Properties predicted by machine learning (not first-principles results).

## KMgF₃ in Pm3̄m, substitutional Cl impurity at the F site
ML-r2SCAN with HSE06 band edges results
remark: further charges may be stable
(+1/0) thermodynamic transition level above the valence band edge: 1.69 eV

## Cs4AlIn3S8 in P2, S vacancy
ML-r2SCAN with HSE06 band edges results
remark: further charges may be stable
(+1/0) thermodynamic transition level above the valence band edge: 1.32 eV